{"compound": "InAl2Sb3 (indium aluminum antimonide)", "space_group": "Cc", "system": "substitutional tin on the indium site", "method": "ML-HSE06 hybrid DFT", "remark": "further charges may be stable", "charge-state transition level (0/+) referenced to the VBM [eV]": 1.33}
{"compound": "glassy Si24.3Y14.3O44.2N17.2", "method": "ML-r2SCAN+rVV10", "remark": "a learned potential made the glass", "formation energy per atom (E_form) [eV per atom]": -2.75}
{"compound": "Tl2InTiBr6", "space_group": "P-1", "method": "ML-r2SCAN+U+rVV10", "formation energy from the elements [eV per atom]": -1.07}
{"compound": "NiAl(110) coating on Sr-ended orthorhombic perovskite-structured SrZrO3(101)", "method": "ML-r2SCAN+rVV10 with HSE06 band edges", "n-type SBH [eV]": 1.29}
{"compound": "YSc2NbGe6 (yttrium scandium niobium germanide)", "space_group": "P-43n", "method": "ML-r2SCAN meta-GGA", "bulk elastic modulus [GPa]": 99}
{"compound": "ordered BeSn0.5Si0.5Sb2", "space_group": "I-4", "method": "ML-r2SCAN meta-GGA", "isotopically pure average lattice thermal conductivity at 300 K (r2SCAN, BTE) [W m⁻¹ K⁻¹]": 29.3}
{"compound": "junction between Ga0.875Al0.125As and In0.125Al0.3125Ga0.5625As, coherently strained to (110)-oriented GaAs", "method": "ML-HSE06 with spin–orbit coupling", "remark": "this method failed a lab check", "valence band discontinuity ΔE_v (positive if higher in the first layer) [eV]": 0.03}
{"compound": "CaLi2GeSe4", "space_group": "I-42m", "system": "germanium on the selenium site", "method": "ML-DD-RSH-CAM", "remark": "further charges may be stable", "charge-state transition level (0/+) referenced to the VBM [eV]": 1.60}
{"compound": "YLaTeO6", "space_group": "Pmn2_1", "method": "ML-r2SCAN meta-GGA", "estimated electronic band gap [eV]": 3.75}
{"compound": "ScIr2–AlGaSb2(001) interface", "method": "ML-r2SCAN with HSE06 band edges", "remark": "this method failed a lab check", "n-type SBH [eV]": 0.38}
{"compound": "junction between Bi0.5La0.5ScO3 and PbSnO3, coherently strained to (001)-oriented CaZr0.5Hf0.5O3", "method": "an ML model of a dielectric-dependent hybrid with spin–orbit coupling", "remark": "this method failed a lab check", "conduction band discontinuity ΔE_c (positive if higher in the second layer) [eV]": -0.91}
{"compound": "ZnMgSrTeO6", "space_group": "Cm", "method": "ML-r2SCAN meta-GGA", "estimated electronic band gap [eV]": 2.76}
{"compound": "Ir(111) coating on zircon-structured YPO4(100)", "method": "ML-r2SCAN+rVV10 with HSE06 band edges", "n-type SBH [eV]": 4.24}
{"compound": "glassy Si-La-Mg-O (cation ratio Si:La:Mg = 58:29:13)", "method": "ML-r2SCAN meta-GGA", "remark": "a learned potential made the glass", "formation energy per atom (ΔE_f) [eV per atom]": -3.18}
{"compound": "Ti3Pt4Al2", "space_group": "P-3m1", "system": "(11-20) surface", "method": "ML-r2SCAN meta-GGA", "surface energy σ [J/m²]": 1.69}
{"compound": "AgNbO7Se2", "space_group": "Cmcm", "method": "ML-r2SCAN+rVV10", "estimated electronic band gap [eV]": 1.86}
{"compound": "Hf(0001) on KTaO3(110) (cubic perovskite structure)", "method": "ML-r2SCAN+rVV10", "remark": "this method failed a lab check", "interface separation energy [J/m²]": 2.20}
{"compound": "TiTaNiAu", "space_group": "P4mm", "method": "ML-r2SCAN meta-GGA", "formation energy from the elements [eV per atom]": -0.30}
{"compound": "BeCu–Si(001) interface", "method": "ML-r2SCAN with HSE06 band edges", "remark": "this method failed a lab check", "n-type SBH [eV]": 0.50}
{"compound": "Hf2Ga3 on Si(001)", "method": "ML-r2SCAN meta-GGA", "interfacial energy γ [J/m²]": 0.85}
{"compound": "monolayer HfS2 on Mo(110)", "method": "ML-r2SCAN+rVV10", "unrelaxed work of separation W_sep [J/m²]": 2.07}
{"compound": "YMgAuO3", "space_group": "C2/m", "system": "O vacancy", "method": "ML-HSE06 hybrid DFT", "remark": "further charges may be stable", "charge-state transition level (0/+) referenced to the VBM [eV]": 0.91}
{"compound": "Na2LiBiO4 (sodium lithium bismuth oxide)", "space_group": "P4_2/mnm", "system": "(100)-oriented surface", "method": "ML-r2SCAN+rVV10", "ionization potential (IP) [eV]": 5.85}
{"compound": "Ti2CTe2", "space_group": "P-3m1", "system": "(0001) surface", "method": "ML-r2SCAN meta-GGA", "workfunction [eV]": 4.82}